Estimates for ideal, clean interfaces

* P63/mmc Zr3Al3C5(0001) on I4/m CsAgO(101): estimated r²SCAN+rVV10 (remark: this method failed a lab check: work of separation) W_sep 0.74 J/m²
* Fm-3m KCl(110) with a Cmcm TiSi2(010) overlayer: estimated r²SCAN+rVV10 (remark: this method failed a lab check: work of separation) W_sep 0.57 J/m²
* Pm-3m BaNbO3(100) on Pm-3m Ti3AlN(100): estimated r²SCAN+rVV10 W_sep 3.77 J/m²
* I4/mmm SrO2(001) with an I4_1/amd TaBO4(110) overlayer: estimated r²SCAN+rVV10 W_sep 0.42 J/m²
* P4/mmm MnIr(101) with an I4_1/amd YSi2(103) overlayer: estimated r²SCAN+rVV10 W_sep 3.1 J/m²
* Pnma MoO3(100) with a Pm-3m YbIn(100) overlayer: estimated r²SCAN+rVV10 (remark: this method failed a lab check: work of separation) W_sep 3.96 J/m²
* I-42d CuInS2(110) with a Pm-3m ScAl3(110) overlayer: estimated r²SCAN+rVV10 (remark: this method failed a lab check: work of separation) W_sep 1.87 J/m²
* R-3c TeO3(0001) with a R-3m Bi4Se3(0001) overlayer: estimated r²SCAN+rVV10 (remark: this method failed a lab check: work of separation) W_sep 1.86 J/m²
* Immm CsO(010) with a F-43m ZnTe(110) overlayer: estimated r²SCAN+rVV10 W_sep 0.3 J/m²
* Pnma SrRuO3(100) on Pm-3n V3Si(100): estimated r²SCAN+rVV10 W_sep 3.56 J/m²
* Pmmn CuTe(001) on Fm-3m Co2FeAl(100): estimated r²SCAN+rVV10 W_sep 2.02 J/m²
* Fm-3m NiSi2(110) with an Im-3m V(111) overlayer: estimated r²SCAN+rVV10 W_sep 4.13 J/m²
* R-3m KYS2(10-14) with an I4/mmm WSi2(110) overlayer: estimated r²SCAN+rVV10 (remark: this method failed a lab check: work of separation) W_sep 1.1 J/m²
* P6_3/mmc MoTe2(0001) with an I-42m Cu2ZnSiTe4(103) overlayer: estimated r²SCAN+rVV10 W_sep 0.25 J/m²
* P4/nmm PrOCl(001) with a P4/mbm YB4(110) overlayer: estimated r²SCAN+rVV10 (remark: this method failed a lab check: work of separation) W_sep 0.74 J/m²
* Pd(111)–Ta-terminated Ta2AlC(0001) (211 MAX type) interface: estimated r²SCAN+rVV10 (remark: this method has passed no lab check, and failed one on pairs that react) W_sep 5.45 J/m²
* Pm-3m TmIn3(100) with a Pm-3m SrTl(100) overlayer: estimated r²SCAN+rVV10 W_sep 1.48 J/m²
* Ga(010)–Sc-terminated ScB2(0001) (aluminium diboride type) interface: estimated r²SCAN+rVV10 (remark: this method has passed no lab check, and failed one on pairs that react) W_sep 2.89 J/m²
* Pm-3m LuMg(111) on Pm-3m VIr3(111): estimated r²SCAN+rVV10 W_sep 3.82 J/m²
* R-3c LaAlO3(10-14) with a Fm-3m PrH2(110) overlayer: estimated r²SCAN+rVV10 (remark: this method failed a lab check: work of separation) W_sep 1.68 J/m²
* Fd-3m Ti2C(100) with an I4_1/amd Mo2N(101) overlayer: estimated r²SCAN+rVV10 W_sep 4.28 J/m²
* Pm-3n V3Ge(110) with a Fd-3m YPt2(110) overlayer: estimated r²SCAN+rVV10 W_sep 4.6 J/m²
* R-3m KDyS2(10-11) with a Fm-3m Pb(111) overlayer: estimated r²SCAN+rVV10 (remark: this method failed a lab check: work of separation) W_sep 0.45 J/m²
* R-3m TlErS2(0001) on Pnma SnSe(100): estimated r²SCAN+rVV10 W_sep 0.24 J/m²
* P6222 NbSi2(10-11) on I41/a SrWO4(112): estimated r²SCAN+rVV10 (remark: this method failed a lab check: work of separation) W_sep 0.99 J/m²
* P2_1/c NdS2(100) with a Fm-3m Li2Se(110) overlayer: estimated r²SCAN+rVV10 W_sep 0.71 J/m²
* P6_3/mmc ZrNi3(0001) with a Fm-3m PrH2(111) overlayer: estimated r²SCAN+rVV10 W_sep 2.38 J/m²
* Pnma PdGe(111) on Fm-3m Cu(100): estimated r²SCAN+rVV10 W_sep 2.62 J/m²
* F-43m ZnSe(110) with a P-62m CaP(10-10) overlayer: estimated r²SCAN+rVV10 W_sep 0.98 J/m²
* Fm-3m Li2Te(111) with a F-43m GaAs(100) overlayer: estimated r²SCAN+rVV10 W_sep 0.52 J/m²
* I4/mmm Na2HgO2(110) with an I-42d CdSnP2(110) overlayer: estimated r²SCAN+rVV10 W_sep 0.48 J/m²
* I-42d AgGaSe2(110) with an I-42d CuBS2(110) overlayer: estimated r²SCAN+rVV10 W_sep 0.35 J/m²